Learned estimates of DFT results for real and hypothetical materials (not simulated directly)

[an ML model of a learned potential] amorphous Ta59Sb37Ti4 oxide: density = 5.59 g/cm³
[an ML model of a learned potential] a-Ge0.15Sb0.28S0.57: density = 3.70 g/cm³
[an ML model of a learned potential] amorphous Ge18Sb23Te59: density = 5.81 g/cm³
[an ML model of a learned potential] a-Mg0.52Si0.2Al0.2Y0.08O1.34: density = 3.07 g/cm³
[an ML model of a learned potential] amorphous gallium lanthanum magnesium titanium oxynitride (La/(Ga+La+Mg+Ti) = 0.38, Mg/(Ga+La+Mg+Ti) = 0.11, Ti/(Ga+La+Mg+Ti) = 0.05, N/(N+O) = 0.31): density = 5.14 g/cm³
[an ML model of a learned potential] a-Ge0.23Si0.05S0.72: density = 2.16 g/cm³
[an ML model of a learned potential] a-Si0.54Mg0.25La0.21O1.645: density = 3.48 g/cm³
[an ML model of a learned potential] amorphous silicon aluminum oxynitride (Al/(Si+Al) = 0.31, N/(N+O) = 0.13): density = 2.49 g/cm³
[an ML model of a learned potential] amorphous Ga18Ge76Se6: density = 4.85 g/cm³
[an ML model of a learned potential] a-Al0.5Si0.33Mg0.17O1.58: density = 2.64 g/cm³
[an ML model of a learned potential] amorphous Si71Ta18Mo11 oxynitride with 33% N: density = 3.84 g/cm³
[an ML model of a learned potential] a-La0.56Ta0.29Si0.15O1.865: density = 6.09 g/cm³
[an ML model of a learned potential] a-Si0.5Y0.34Ta0.1Al0.06O1.85: density = 3.93 g/cm³
[an ML model of a learned potential] a-Si0.06As0.12Se0.12S0.7: density = 2.45 g/cm³
[an ML model of a learned potential] a-Ga0.2Si0.12Te0.46Se0.22: density = 4.61 g/cm³
[an ML model of a learned potential] amorphous Si66Al31Ti3 oxynitride with 9% N: density = 2.45 g/cm³
[an ML model of a learned potential] a-Ge0.15Si0.12Se0.73: density = 3.57 g/cm³
[an ML model of a learned potential] a-Si0.55Al0.28Ta0.17O1.945: density = 3.18 g/cm³
[an ML model of a learned potential] a-Ga0.13Ra0.1As0.42Te0.23S0.12: density = 4.83 g/cm³
[an ML model of a learned potential] a-Ga0.08As0.35Te0.57: density = 5.34 g/cm³
[an ML model of a learned potential] amorphous As24Al13Te58Se5: density = 5.12 g/cm³
[an ML model of a learned potential] amorphous germanium tantalum oxynitride (Ta/(Ge+Ta) = 0.11, N/(N+O) = 0.36): density = 4.43 g/cm³
[an ML model of a learned potential] a-Ga0.57As0.26Se0.17: density = 4.79 g/cm³
[an ML model of a learned potential] amorphous Sr44Si30Y26 oxynitride with 23% N: density = 4.19 g/cm³